Estimates from a network trained on simulations for materials that may not exist:

We ran ML-HSE06 on antisite barium on the gallium sublattice (Ba_Ga) in barium gallium oxide BaGa2O2 in I41/amd (remark: further charges may be stable) and found that its transition level above valence band (+1/0) is 1.02 eV.

We ran ML-r2SCAN+rVV10 on the (0001) surface of InGaSe3 in P-31m (from the bulk band edges) and found that its ionization potential is 6.22 eV.

We ran ML-r2SCAN on a neutral vacant platinum site (Va_Pt) in intermetallic FePt4 in I4/m (Pt-rich) and found that its formation energy is 1.11 eV.

When intermetallic Ca3Tc2Al4 in C2/m is calculated with ML-r2SCAN, the plasma frequency is 2.48 eV.

We ran ML-r2SCAN+rVV10 on Si2IrNb4Te12 in C2/m and found that its predicted band gap is 0.00 eV.

When a (010) slab of zirconium magnesium carbide ZrMg2C3 in Immm is calculated with ML-BEEF-vdW, on RPBE's structures, the adsorption energy of O by BEEF-vdW is -1.29 eV.

We ran ML-r2SCAN on the scandium platinum rhodium carbide Sc2Pt2Rh4C in I4/mmm and found that its bulk modulus is 223 GPa.

We ran ML-HSE06 on Cu3Ni(OH)6Br2 in R-3m and found that its predicted band gap is 3.40 eV.

We ran ML-r2SCAN+U and HSE06 on NiSc2HfO6 in R3 and found that its static dielectric constant is 15.9.

When intermetallic Ca3Fe8Pd10Au2 in I4/mmm is calculated with ML-r2SCAN, the predicted band gap is 0.00 eV.

When La20Sb10Te6S3 in I4mm is calculated with ML-r2SCAN+rVV10, the shear modulus is 32.5 GPa.

We ran ML-r2SCAN on Hf3Fe18Ge5Te3 in R3m (remark: without LO-TO splitting) and found that its highest zone-center phonon frequency is 324 cm⁻¹.

When GdAl2ZnCu4Rh2 in Pmma is calculated with ML-r2SCAN, the predicted band gap is 0.00 eV.

We ran ML-r2SCAN on amorphous Fe83B8Nb9 (remark: a learned potential made the glass; the modulus is about 15% above a fully relaxed glass's) and found that its Young's modulus is 147 GPa.

We ran ML-r2SCAN on a neutral vacant calcium site (Va_Ca) in calcium aluminum niobium oxide CaAlNbO5 in C2/c (Ca-rich) and found that its formation energy is 10.58 eV.

When melt-quenched amorphous Te0.51Se0.44Sb0.05 is calculated with ML-r2SCAN+rVV10 (remark: a learned potential made the glass), the formation energy is 0.08 eV/atom.

When melt-quenched amorphous Y0.52Si0.35Ti0.13O1.74 is calculated with an ML model of a learned potential, the density is 4.12 g/cm³.

We ran ML-r2SCAN on the (010) surface of Ca2CdO3 in C2/c and found that its ionization potential is 4.28 eV.

We ran ML-r2SCAN on melt-quenched amorphous Ti0.63Si0.25Zn0.12O1.88 (remark: a learned potential made the glass) and found that its static dielectric constant is 17.1.

We ran ML-HSE06 on melt-quenched amorphous Se0.44Si0.21Ga0.2S0.15 (remark: a learned potential made the glass) and found that its predicted gap without tail states is 2.68 eV.

When trigonal Mg3Nb6O11(01-12)/hexagonal ZrNi3(0001) is calculated with ML-r2SCAN+rVV10 (remark: this method failed a lab check), the work of separation is 2.67 J/m².

When Ba5BiP2 in I4/mcm is calculated with ML-r2SCAN+rVV10, the formation energy is -1.19 eV per atom.

When the interface between Co(0001) and berlinite-structured AlPO4(10−12) is calculated with ML-r2SCAN+rVV10 with HSE06 band edges, the electron barrier is 2.90 eV.

We ran ML-r2SCAN on Ta in the W matrix (T = 500 K) and found that its free energy of segregation to grain boundaries is -0.23 eV.